Estimates from a network trained on simulations for real and hypothetical materials:

When Zn4SeTe3 (space group P-43m) is calculated with ML-r2SCAN+rVV10, the shear modulus G is 25.8 GPa. We ran ML-DFT-r2SCAN on HgP2 (space group P213) and found that its shear modulus G is 23.9 GPa. When Ca6IrVC6 (space group R3) is calculated with ML-DFT-r2SCAN, the shear modulus G is 31.6 GPa. We ran ML-r2SCAN+rVV10 on C2H10Li2N2O8S2 (space group C2/c) and found that its shear modulus G is 16.4 GPa.